Machine-learning estimates, not calculations

Task: estimate the estimated HSE06 result for a defect pair of tin on the silicon site and zinc on the silicon site in alpha-quartz silica in P3221.
Answer: binding energy Eb (Fermi level at the valence band maximum, energy cost of separating the pair) 0.35 eV

Q: What does ML-HSE06 give for Sb on Ga's site next to interstitial Fe in beta-Ga2O3 in C2/m (remark: shallow levels aren't counted)?
A: The (+1/0) defect level above the top of the valence band is 3.65 eV.

Q: What does ML-estimated HSE06 give for a defect pair of gallium on the oxygen site and nitrogen on the oxygen site in θ-alumina in C2/m (remark: shallow levels aren't counted)?
A: The (+2/0) defect level above the top of the valence band is 3.19 eV.

Q: What does surrogate HSE06 give for a defect pair of calcium on the gallium site and tellurium on the nitrogen site in gallium nitride (remark: shallow levels aren't counted)?
A: The (+1/0) defect level above the top of the valence band is 0.93 eV.

Q: What does ML-HSE06 give for a defect pair of boron on the aluminum site and carbon on the aluminum site in aluminum nitride?
A: The binding energy Eb (Fermi level at the conduction band minimum, energy cost of separating the pair) is 0.84 eV.

Task: estimate the ML-estimated HSE06 result for a defect pair of iron on the magnesium site and nitrogen on the oxygen site in magnesium oxide.
Answer: binding energy Eb (Fermi level in the middle of the gap, energy cost of separating the pair) 1.45 eV

Task: estimate the surrogate HSE06 result for As on O's site next to interstitial Li in monoclinic HfO2 in P21/c (remark: shallow levels aren't counted).
Answer: (+6/+4) defect level above the top of the valence band 1.49 eV

Q: What does surrogate HSE06 give for F on Te's site next to interstitial Na in ZnTe in F-43m?
A: The binding energy Eb (F_Te^{-1} + Na_i^{+1} → (F_Te-Na_i)^{0}, energy cost of separating the pair) is 0.78 eV.